# Values estimated by a neural network for known or invented materials

Task: estimate the ML-r2SCAN+rVV10 result for SrPd5(10-10) grown on barium nickelate (10-10) (remark: this method failed a lab check).
Answer: work of separation per unit area 1.59 J/m^2

Q: What does ML-r2SCAN+rVV10 give for terbium arsenide (100) grown on Na2PtO2(001) (remark: this method failed a lab check)?
A: The work of separation per unit area is 0.68 J/m^2.

Q: What does ML-r2SCAN+rVV10 give for R3m BaTiO3(11-20) on Fd-3m Y2Ti2O7(110), fit 2 (remark: this method failed a lab check)?
A: The work of separation per unit area is 1.19 J/m^2.

Q: What does ML-r2SCAN+rVV10 give for BiTi8O7(010) grown on Cu2SnTe3(101) (remark: this method failed a lab check)?
A: The work of separation per unit area is 1.15 J/m^2.

Q: What does ML-r2SCAN+rVV10 give for molybdenum(110) grown on bismuth niobate (010) (remark: this method failed a lab check)?
A: The work of separation per unit area is 1.50 J/m^2.

Task: estimate the ML-r2SCAN+rVV10 result for F-43m InAs(110) on P4/nmm SnO(001) (remark: this method failed a lab check).
Answer: work of separation per unit area 0.32 J/m^2

Q: What does ML-r2SCAN+rVV10 give for FeCo(110) grown on Cu2CaSnS4(100) [I-4] (remark: this method failed a lab check)?
A: The work of separation per unit area is 2.07 J/m^2.

Task: estimate the ML-r2SCAN+rVV10 result for lithium chloride (100) grown on ScPt3(100) (remark: this method failed a lab check).
Answer: work of separation per unit area 0.95 J/m^2

Q: What does ML-r2SCAN+rVV10 give for scandium trialuminide (100) grown on tungsten carbide (10-11), lattice match 3 (remark: this method failed a lab check)?
A: The work of separation per unit area is 3.84 J/m^2.

Q: What does ML-r2SCAN+rVV10 give for ScPt3(100) grown on manganese sulfide (100) (remark: this method failed a lab check)?
A: The work of separation per unit area is 2.12 J/m^2.

Q: What does ML-r2SCAN+rVV10 give for hexagonal cadmium selenide (10-10) grown on Cu2CdGeTe4(001) (remark: this method failed a lab check)?
A: The work of separation per unit area is 0.45 J/m^2.

Task: estimate the ML-r2SCAN+rVV10 result for copper indium oxide (01-12) grown on manganese(II) fluoride (110) (remark: this method failed a lab check).
Answer: work of separation per unit area 1.04 J/m^2

Q: What does ML-r2SCAN+rVV10 give for Nb5N6(0001) grown on Mg4Ta2O9(0001) (remark: this method failed a lab check)?
A: The work of separation per unit area is 1.89 J/m^2.

Q: What does ML-r2SCAN+rVV10 give for HgCdTe2(100) [zincblende (110)] grown on thallium fluoride (100) (remark: this method failed a lab check)?
A: The work of separation per unit area is 0.21 J/m^2.

Task: estimate the ML-r2SCAN+rVV10 result for silver cobalt oxide (0001) grown on zinc oxide (10-10) (remark: this method failed a lab check).
Answer: work of separation per unit area 1.59 J/m^2

Q: What does ML-r2SCAN+rVV10 give for LiC(101) grown on cubic carbon(100) (remark: this method failed a lab check)?
A: The work of separation per unit area is 1.65 J/m^2.

Q: What does ML-r2SCAN+rVV10 give for Zr5Te6(10-11) grown on lithium niobate (11-20) (remark: this method failed a lab check)?
A: The work of separation per unit area is 1.06 J/m^2.

Task: estimate the ML-r2SCAN+rVV10 result for neodymium monoselenide (100) grown on CuAu3(100) (remark: this method failed a lab check).
Answer: work of separation per unit area 2.07 J/m^2

Q: What does ML-r2SCAN+rVV10 give for Ru5Si3(010) grown on BST50(100) [perovskite (110)], lattice match 2 (remark: this method failed a lab check)?
A: The work of separation per unit area is 1.61 J/m^2.

Task: estimate the ML-r2SCAN+rVV10 result for SrNbO3(010) grown on platinum diselenide (0001) (remark: this method failed a lab check).
Answer: work of separation per unit area 1.34 J/m^2

Task: estimate the ML-r2SCAN+rVV10 result for calcium selenide (100) grown on gold(111) (remark: this method failed a lab check).
Answer: work of separation per unit area 0.96 J/m^2

Task: estimate the ML-r2SCAN+rVV10 result for R-3m PdCoO2(01-12) on Pm-3m YPd3(110) (remark: this method failed a lab check).
Answer: work of separation per unit area 2.52 J/m^2

Task: estimate the ML-r2SCAN+rVV10 result for potassium azide (112) grown on hexagonal cadmium selenide (10-10), lattice match 2 (remark: this method failed a lab check).
Answer: work of separation per unit area 0.42 J/m^2

Task: estimate the ML-r2SCAN+rVV10 result for Te4O9(0001) grown on CaPtO3(010) (remark: this method failed a lab check).
Answer: work of separation per unit area 1.25 J/m^2

Task: estimate the ML-r2SCAN+rVV10 result for R-3 YI3(0001) on P-3m1 BaMg2As2(0001) (remark: this method failed a lab check).
Answer: work of separation per unit area 0.25 J/m^2

Task: estimate the ML-r2SCAN+rVV10 result for silica(100) [P4_12_12] grown on calcium titanate (010) [Amm2] (remark: this method failed a lab check).
Answer: work of separation per unit area 2.86 J/m^2

Task: estimate the ML-r2SCAN+rVV10 result for Ba4As2O(110) grown on boron arsenate (100) (remark: this method failed a lab check).
Answer: work of separation per unit area 0.84 J/m^2

Q: What does ML-r2SCAN+rVV10 give for titanium nitride (100) grown on Ag2BaS2(10-11) (remark: this method failed a lab check)?
A: The work of separation per unit area is 0.76 J/m^2.

Task: estimate the ML-r2SCAN+rVV10 result for rubidium chloride (100) grown on silver(III) oxide (010) (remark: this method failed a lab check).
Answer: work of separation per unit area 0.66 J/m^2

Q: What does ML-r2SCAN+rVV10 give for nickel(100) grown on diplatinum silicide (100), lattice match 3 (remark: this method failed a lab check)?
A: The work of separation per unit area is 4.00 J/m^2.

Q: What does ML-r2SCAN+rVV10 give for P4/mbm Nb3Si2(110) on I4/mmm Sr4P2O(001) (remark: this method failed a lab check)?
A: The work of separation per unit area is 1.53 J/m^2.

Task: estimate the ML-r2SCAN+rVV10 result for P63/mmc Co(0001) on Fm-3m ZrB12(111) (remark: this method failed a lab check).
Answer: work of separation per unit area 5.27 J/m^2